Neural-network predictions for real and hypothetical materials.

SrO₂ [Pa3̄] by ML-DFT (r2SCAN) -> calculated density 4.36 g cm⁻³
YbNi2ZnGa2 [P-3m1] by ML-DFT (r2SCAN) -> ρ·λ 11.0 ×10⁻¹⁶ Ω m²